Approximate values: calculated results with some random noise added.

According to approximate HSE, the (0/+) defect level below the bottom of the conduction band for a bismuth substitutional next to a sulfur substitutional (Bi_Si–S_Si) in diamond cubic elemental silicon equals -0.29 eV.
For the VBO (MoTe₂ − SnS₂) of 1L-SnS₂/1L-MoTe₂ (remark: unreliable, as it has next to no gap; this method failed a lab check: barrier for holes), approximate r2SCAN+rVV10 with HSE06 band edges yields 2.39 eV.
Within the approximate r²SCAN approximation, the energy at the top of the highest solute-atom jump for diffusion of nitrogen-site carbon via nitrogen vacancies in wurtzite aluminium nitride (doubly positive) takes the value about 2.1 eV.
In approximate r²SCAN, the grain-boundary segregation free energy ΔG_seg associated with vanadium solute in W at 850 K is about 0.08 eV.
With exchange and correlation described by approximate HSE, the E_bind (E_F = E_v + E_g/2, positive means attraction) for substitutional magnesium on the silicon site next to substitutional magnesium on the silicon site (Mg_Si–Mg_Si) in beta-trisilicon tetranitride is -2.40 eV.
Based on approximate HSE, the total energy with the impurity replacing Ge in the interior of Ge minus that with it at the main interface site for Tl in place of Ge or Si at the interface of Ge on Si(110) (1.59×10¹⁴ per cm²) is estimated at -0.06 eV.
Method: approximate r2SCAN+rVV10 with HSE06 band edges; property: CBO (Mo₀.₂₅W₀.₇₅S₂ − MoSeTe); structure: 1L-Mo₀.₂₅W₀.₇₅S₂/1L-MoSeTe; value: -0.70 eV.
With the approximate r²SCAN functional, the transfer energy from bulk Si to bulk Si₀.₇₅Ge₀.₂₅ for the Si₀.₇₅Ge₀.₂₅/Si(110) heterojunction with Be on an interfacial Ge or Si site (1.19×10¹⁴ atoms/cm²) (remark: the alloy is an ordered stand-in) works out to -0.34 eV.
The table lists the approximate r²SCAN E_bind (N_As⁰ + V_Ga²⁻ ⇌ (N_As–V_Ga)²⁻, positive means attraction) for N on As's site next to a vacancy of Ga in zinc-blende GaAs (F-43m) (remark: v_Ga can rearrange into a lower defect) as 0.01 eV.
The entry for diffusion of tantalum-site molybdenum via tantalum vacancies in bcc elemental tantalum records the approximate r²SCAN activation energy of the diffusion coefficient as 4.48 eV.
Approximate r2SCAN+rVV10 with HSE06 band edges predicts the VBO (MgPSe₃ − Sb₂Te₃) for 1L-Sb₂Te₃/1L-MgPSe₃ (remark: this method failed a lab check: barrier for holes) to be -1.11 eV.
Applied to substitutional titanium on the hafnium site next to the hydrogen interstitial (Ti_Hf–Hᵢ) in polar orthorhombic hafnium(IV) oxide (#29) (remark: some electrons of Ti_Hf–H_i(-6) may be the host's own; Ti_Hf–H_i(-6) may not be converged), approximate HSE gives the E_bind (Ti_Hf²⁻ + Hᵢ⁻ + 3 e⁻ ⇌ (Ti_Hf–Hᵢ)⁶⁻, positive means attraction) as 0.5 eV.
This section concerns the Sc-on-Al or Sc-on-Ga substitutional defect at the interface of Al₀.₅Ga₀.₅As on (001) GaAs (0.78×10¹⁴ atoms/cm²), whose E(solute at interface) − E(solute in bulk Al₀.₅Ga₀.₅As) in approximate r²SCAN is about 0.06 eV.
As for substitutional silicon on the aluminum site next to a vacancy on the oxygen sublattice (Si_Al–V_O) in rhombohedral perovskite lanthanum aluminium oxide, the E_bind (neutral pair from neutral constituents, positive means attraction) with approximate HSE comes out at about 0.2 eV.
This section concerns substitutional boron on the silicon site next to carbon on the silicon site (B_Si–C_Si) in 3C-carborundum, whose (−/0) defect level above the top of the valence band in approximate r²SCAN is 1.13 eV.
Approximate HSE | substitutional lithium on the aluminum site next to substitutional lithium on the aluminum site (Li_Al–Li_Al) in wurtzite aluminium nitride (#186) (remark: the host may rearrange around Li_Al–Li_Al(0); Li_Al–Li_Al can rearrange into a lower defect) | E_bind (neutral pair from neutral constituents, positive means attraction) | 0.83 eV
